# Values estimated by a neural network for possibly hypothetical materials

LiCe5S8 (space group I-4) by ML-r2SCAN => in-plane (ab) electron effective mass 14.9 mₑ
Li2AcLaO6 (space group R-3) by ML-r2SCAN => in-plane (ab) electron effective mass 2.10 mₑ
K4ZrSn2Ge3O13 (space group P6_3/m) by ML-r2SCAN => in-plane (ab) electron effective mass 0.62 mₑ
CsV2SbO8 (space group P-3) by ML-r2SCAN => in-plane (ab) electron effective mass 2.25 mₑ
Cd2HgZnSe4 (space group I-42m) by ML-r2SCAN+rVV10 => in-plane (ab) electron effective mass 0.076 mₑ
NaSb2RhO6 (space group R3) by ML-r2SCAN => in-plane (ab) electron effective mass 0.68 mₑ
CsAgPb2Cl6 (space group R-3) by ML-r2SCAN => in-plane (ab) electron effective mass 0.86 mₑ
NaIn2UCl6 (space group R3) by ML-r2SCAN+U => in-plane (ab) electron effective mass 2.37 mₑ
BaCaW2O8 (space group I-4m2) by ML-r2SCAN => in-plane (ab) electron effective mass 1.06 mₑ
Rb2Sn2Si2O7 (space group P-3m1) by ML-r2SCAN => in-plane (ab) electron effective mass 0.45 mₑ
KBaUO4 (space group I4mm) by ML-r2SCAN+U => in-plane (ab) electron effective mass 2.11 mₑ
SrThN2 (space group P6_3/mmc) by ML-r2SCAN => in-plane (ab) electron effective mass 0.48 mₑ
MgMoN2 (space group P63/mmc) by ML-r2SCAN => in-plane (ab) electron effective mass 0.69 mₑ
SrZn(TeO4)2 (space group R-3) by ML-r2SCAN => in-plane (ab) electron effective mass 0.41 mₑ
RbBaPH (space group P3m1) by ML-r2SCAN+rVV10 => in-plane (ab) electron effective mass 0.84 mₑ
Ag2MnSnSe4 (space group I-42m) by ML-r2SCAN+rVV10 => in-plane (ab) electron effective mass 0.107 mₑ